Estimated by a model fitted to DFT

crystal & space group & system & method & remark & result \\
\hline
hexagonal BN & - & F_N-Na_B complex & ML-estimated HSE06 & shallow levels aren't counted & energy of the -1/-2 transition above the valence band top 4.93 eV \\
zinc-blende GaAs & F-43m & complex of the B-on-Ga substitution and F on the As sublattice at nearest-neighbour separation & ML-HSE06 & shallow levels aren't counted & transition level above valence band (0/-2) 1.31 eV \\
SiC & - & +4 state of Nb in interstitial configuration, 4H & ML-estimated r2SCAN & - & kinetic barrier to long-range diffusion 2.58 eV \\
wurtzite GaN & - & single K interstitial directly beside Sn occupying one Ga site & ML-estimated HSE06 & - & binding energy associated with Sn_Ga(+1) + K_i(+1) + 2 e⁻ → Sn_Ga–K_i(0) -0.23 eV \\
θ-Al2O3 & - & B_Al-C_O complex & estimated HSE06 & - & binding energy of the pair in charge state +3 2.07 eV \\
wurtzite ZnO & - & Br_O-In_Zn pair & surrogate HSE06 & - & binding energy associated with Br_O(+1) + In_Zn(+1) → Br_O–In_Zn(+2) -0.75 eV \\
monoclinic HfO2 & - & complex of Al on the Hf site and Se at an O site & estimated HSE06 & - & charge-conserving binding energy for Al_Hf(+1) + Se_O(+6) → Al_Hf–Se_O(+7) 3.64 eV \\
wurtzite AlN & - & Fe on Al's site next to Si on Al's site & ML-predicted HSE06 & - & binding energy for E_F pinned at mid-gap 0.1 eV \\
InGaZnO4 & P2/m & substitutional K on the In site directly beside Al on the Ga sublattice, an ordered alloy & ML-HSE06 & - & fixed-charge binding energy (q = +1) 0.14 eV \\
Hf0.5Zr0.5O2 in hafnia's polar orthorhombic form, with Hf and Zr in alternate (001) planes & - & extra Li atom between lattice sites adjacent to one Se atom in place of a host O atom & estimated HSE06 & - & binding energy with the Fermi level at the conduction band's bottom 0.48 eV \\
β-Ga2O3 & - & interstitially diffusing Sb, q = -1 & ML-estimated r2SCAN & - & long-range migration barrier 0.47 eV \\
germanium & - & nearest-neighbor pair of interstitial Cr and B replacing a Ge atom & estimated HSE06 & shallow levels aren't counted & transition level above valence band (+1/0) 0.31 eV \\
rhombohedral LaAlO3 & R-3c & complex of a vacancy on the La sublattice and one Sc atom in place of a host Al atom at nearest-neighbour separation & estimated HSE06 & - & binding energy (positive if they attract) (Sc_Al(0) + v_La(-3) → Sc_Al–v_La(-3)) 0.07 eV \\
orthorhombic Si2N2O & - & complex of O on the N site and S at an O site & surrogate HSE06 & - & energy lowering upon pairing, O_N(-3) + S_O(0) → O_N–S_O(-3) 0.8 eV \\
diamond & - & nearest-neighbour configuration of the Br_C substitutional defect and F at a site normally held by C & ML-estimated HSE06 & shallow levels aren't counted & -1/-2 level, VBM-referenced 4.98 eV \\
ZrSiO4 & I41/amd & P_Si substitutional defect and Ba at a site normally held by Zr on neighbouring sites & surrogate HSE06 & - & binding energy with the Fermi level at mid-gap 0.97 eV \\
MgO & Fm-3m & migration of interstitial Ge, rock-salt, charge +4 & surrogate r2SCAN & - & diffusion barrier 2.63 eV \\
anatase TiO2 & - & Se on the O sublattice directly beside a single Fe atom replacing Ti & surrogate HSE06 & - & binding energy of the neutral pair 0.68 eV \\
rhombohedral YOF & R-3m, rhombohedral & diffusion of interstitial vanadium, +1 charge state & ML-predicted r²SCAN & - & migration barrier 1.62 eV \\
silicon & - & Cl interstitial paired with a Cr atom at an interstitial site & ML-estimated HSE06 & - & binding energy associated with Cl_i(+1) + Cr_i(+1) → Cl_i–Cr_i(+2) 0.14 eV \\
rutile GeO2 & - & Ge_i defect directly beside one Ni atom in place of a host Ge atom & ML-predicted HSE06 & shallow levels aren't counted & transition level above valence band (+3/+2) 0.4 eV \\
YF3 & Pnma & Cr interstitial in the +2 charge state, orthorhombic & ML-estimated r2SCAN & - & kinetic barrier to long-range diffusion 1.43 eV \\
cubic Sc2O3 & Ia-3 & substitutional Nb on the Sc site and one Se atom in place of a host O atom on neighbouring sites & estimated HSE06 & shallow levels aren't counted & energy of the +4/+2 transition below the conduction band bottom 4.65 eV \\
molybdenite (MoS2) & P63/mmc & Se_S substitutional defect next to F on the S sublattice & surrogate HSE06 & - & binding energy (positive if they attract) (F_S(+1) + Se_S(0) → F_S–Se_S(+1)) 0.03 eV \\
α-quartz SiO2 & P3221 & interstitial O atom with substitutional C on the O site as its nearest neighbour & ML-estimated HSE06 & shallow levels aren't counted & thermodynamic charge transition level (+2/+1) from the valence band 1.81 eV \\
zinc-blende InP & - & F on P's site next to a vacancy of P & estimated HSE06 & shallow levels aren't counted & transition level below conduction band (+3/+2) 0.88 eV \\
fcc Ag & - & Ca_Ag–V_Ag complex & ML-estimated r2SCAN & - & migration energy 0.78 eV \\
monoclinic ZrO2 & P21/c & Cu atom at an interstitial site beside a Sn atom occupying a Zr site & ML-predicted HSE06 & - & energy released by the reaction Sn_Zr(-2) + Cu_i(-1) → Sn_Zr–Cu_i(-3) 0.16 eV \\
cubic BAs & F-43m & Be on B's site next to W on B's site & ML-predicted HSE06 & - & energy released by the reaction Be_B(-1) + W_B(+3) → Be_B–W_B(+2) 1.23 eV \\
cuprite (Cu2O) & - & C on the Cu sublattice next to substitutional S on the O site & ML-HSE06 & shallow levels aren't counted & energy of the +1/0 transition above the valence band top 1.13 eV \\
zinc-blende GaSb & F-43m & nearest-neighbour pair of the Al-on-Ga substitution and substitutional Ag on the Ga site & surrogate HSE06 & shallow levels aren't counted & ε(-1/-2) referenced to the valence band edge 0.31 eV \\
zinc-blende GaP & F-43m & As on Ga's site next to Te on P's site & surrogate HSE06 & - & neutral-state association energy 0.52 eV \\